{"formula": "cubic La17Al4Ge9N33", "sg": "F-43m, no. 216", "xc": "ML-r2SCAN shifted to the HSE06 gap", "direct absorption coefficient at 589 nm [per μm]": 0.0}
{"formula": "rhombohedral ordered BaAg3In0.5Al0.5", "sg": "R-3m, no. 166", "xc": "ML-DFT (r2SCAN)", "maximum ρλ over the transport axes [×10⁻¹⁶ Ω m²]": 31.7}
{"formula": "orthorhombic SrPb3", "sg": "Cmcm, no. 63", "xc": "ML-DFT (r2SCAN)", "ε_2^inter(5 eV)": 4.41}
{"formula": "Na2BaPuO4", "sg": "P2/m", "xc": "ML-DFT (r2SCAN)", "electron density-of-states effective mass [m0]": 8.5}
{"formula": "ZrCoSn", "sg": "F-43m", "xc": "ML-DFT (r2SCAN)", "ε_2^inter(0.5 eV)": 19.1}
{"formula": "CoSi3P3", "sg": "P21", "case": "at 300 K", "xc": "ML-r2SCAN+rVV10", "volumetric heat capacity at constant volume [MJ/(m³ K)]": 2.14}
{"formula": "orthorhombic Fe5Co4CuNi3", "sg": "Cmcm, no. 63", "xc": "ML-DFT (r2SCAN)", "energy change from FM to the most stable non-FM ordering [meV per magnetic atom]": 73}
{"formula": "tetragonal AuSc6Ga", "sg": "P4/mmm, no. 123", "xc": "ML-DFT (r2SCAN)", "minimum unscreened plasma energy over polarizations [eV]": 1.93}